Neural-network predictions for known or invented materials (not calculations):

ML-r2SCAN, quasi-harmonic to first order run on MnNb3Sn2B8 (space group Amm2, no. 38) finished: direction-averaged linear expansion coefficient αL(300 K) computed with the r2SCAN functional = 7.5 ×10⁻⁶ K⁻¹
ML-r2SCAN, quasi-harmonic to first order run on In6Sn2Po8As2Au2Se3 (space group Cc, no. 9) finished: direction-averaged linear expansion coefficient αL(300 K) computed with the r2SCAN functional = 8.3 ×10⁻⁶ K⁻¹
ML-r²SCAN run on CaAl2SiO6 (space group P21/c, no. 14) finished: average linear thermal expansion coefficient at room temperature = 6.7 ×10⁻⁶ K⁻¹
ML-r2SCAN, quasi-harmonic to first order run on Sr2YMn3O7 (space group Pmmm) finished: direction-averaged linear expansion coefficient αL(300 K) computed with the r2SCAN functional = 12.6 ×10⁻⁶ K⁻¹
ML-r²SCAN run on CaFe2SnC (space group P42nm) finished: average linear thermal expansion coefficient at room temperature = 10.6 ×10⁻⁶ K⁻¹
ML-r²SCAN run on Ca2MgO3 (space group Pmn21, no. 31) finished: average linear thermal expansion coefficient at room temperature = 11.6 ×10⁻⁶ K⁻¹
ML-r2SCAN+rVV10, quasi-harmonic to first order run on AgScTe2 (space group R-3m, no. 166) finished: direction-averaged linear expansion coefficient αL(300 K) computed with the r2SCAN functional = 19.5 ×10⁻⁶ K⁻¹
ML-r2SCAN, quasi-harmonic to first order run on AlHf2N3 (space group Immm, no. 71) finished: direction-averaged linear expansion coefficient αL(300 K) computed with the r2SCAN functional = 7.1 ×10⁻⁶ K⁻¹
ML-r2SCAN, quasi-harmonic to first order run on Zr7V2Ge2C2 (space group R-3m, no. 166) finished: direction-averaged linear expansion coefficient αL(300 K) computed with the r2SCAN functional = 7.3 ×10⁻⁶ K⁻¹
ML-r2SCAN, quasi-harmonic to first order run on AcGe2 (space group I4/mmm, no. 139) finished: direction-averaged linear expansion coefficient αL(300 K) computed with the r2SCAN functional = 17.0 ×10⁻⁶ K⁻¹
ML-r²SCAN run on silicon monoxide (space group Pm-3m, no. 221) finished: average linear thermal expansion coefficient at room temperature = 13.2 ×10⁻⁶ K⁻¹
ML-r2SCAN+rVV10 run on Tm2GaTeS3 (space group P63cm, no. 185) finished: average linear thermal expansion coefficient at room temperature = 9.1 ×10⁻⁶ K⁻¹
ML-r²SCAN run on Al4GeC4 (space group P63mc, no. 186) finished: average linear thermal expansion coefficient at room temperature = 4.9 ×10⁻⁶ K⁻¹
ML-r2SCAN, quasi-harmonic to first order run on SrCaN (space group Amm2, no. 38) finished: direction-averaged linear expansion coefficient αL(300 K) computed with the r2SCAN functional = 13.6 ×10⁻⁶ K⁻¹
ML-r²SCAN run on Nb8InRe2RuO10 (space group Cm) finished: average linear thermal expansion coefficient at room temperature = 5.6 ×10⁻⁶ K⁻¹
ML-r2SCAN+rVV10, quasi-harmonic to first order run on Y3Ti4In2N3 (space group P-4m2) finished: direction-averaged linear expansion coefficient αL(300 K) computed with the r2SCAN functional = 7.8 ×10⁻⁶ K⁻¹
ML-r²SCAN run on AuBS2 (space group Cc, no. 9) finished: average linear thermal expansion coefficient at room temperature = 12.1 ×10⁻⁶ K⁻¹
ML-r2SCAN, quasi-harmonic to first order run on NiCo7 (space group Im-3m, no. 229) finished: direction-averaged linear expansion coefficient αL(300 K) computed with the r2SCAN functional = 9.8 ×10⁻⁶ K⁻¹
ML-r2SCAN, quasi-harmonic to first order run on Pt3In2As (space group Cmcm, no. 63) finished: direction-averaged linear expansion coefficient αL(300 K) computed with the r2SCAN functional = 11.3 ×10⁻⁶ K⁻¹
ML-r2SCAN, quasi-harmonic to first order run on ZrWO4 (space group C2/m, no. 12) finished: direction-averaged linear expansion coefficient αL(300 K) computed with the r2SCAN functional = 3.5 ×10⁻⁶ K⁻¹
ML-r²SCAN run on Ti2H (space group P42/mnm, no. 136) finished: average linear thermal expansion coefficient at room temperature = 7.1 ×10⁻⁶ K⁻¹
ML-r2SCAN, quasi-harmonic to first order run on BeYGaS4 (space group I-4) finished: direction-averaged linear expansion coefficient αL(300 K) computed with the r2SCAN functional = 9.0 ×10⁻⁶ K⁻¹
ML-r2SCAN+rVV10, quasi-harmonic to first order run on Ga16BiAs15 (space group I-43m, no. 217) finished: direction-averaged linear expansion coefficient αL(300 K) computed with the r2SCAN functional = 6.4 ×10⁻⁶ K⁻¹
ML-r²SCAN run on Al2Fe7SiNi (space group P42/nmc, no. 137) finished: average linear thermal expansion coefficient at room temperature = 11.3 ×10⁻⁶ K⁻¹
ML-r²SCAN run on ErZnSn2 (space group P4/nmm, no. 129) finished: average linear thermal expansion coefficient at room temperature = 16.9 ×10⁻⁶ K⁻¹
ML-r2SCAN, quasi-harmonic to first order run on Sr4Re6O19 (space group I23, no. 197) finished: direction-averaged linear expansion coefficient αL(300 K) computed with the r2SCAN functional = 4.6 ×10⁻⁶ K⁻¹
ML-r2SCAN, quasi-harmonic to first order run on Tm2Tl3SiMoRh (space group P4/nmm, no. 129) finished: direction-averaged linear expansion coefficient αL(300 K) computed with the r2SCAN functional = 14.1 ×10⁻⁶ K⁻¹
ML-r2SCAN, quasi-harmonic to first order run on MgPdO2 (space group P42/mmc) finished: direction-averaged linear expansion coefficient αL(300 K) computed with the r2SCAN functional = 4.9 ×10⁻⁶ K⁻¹
ML-r²SCAN run on RePt (space group Pmma, no. 51) finished: average linear thermal expansion coefficient at room temperature = 6.6 ×10⁻⁶ K⁻¹
ML-r2SCAN, quasi-harmonic to first order run on Hf5Sb4 (space group Pca21, no. 29) finished: direction-averaged linear expansion coefficient αL(300 K) computed with the r2SCAN functional = 9.5 ×10⁻⁶ K⁻¹
ML-r2SCAN, quasi-harmonic to first order run on TiPb3 (space group Pnma, no. 62) finished: direction-averaged linear expansion coefficient αL(300 K) computed with the r2SCAN functional = 19.0 ×10⁻⁶ K⁻¹
ML-r²SCAN run on Ga7B3 (space group Fm-3, no. 202) finished: average linear thermal expansion coefficient at room temperature = 16.7 ×10⁻⁶ K⁻¹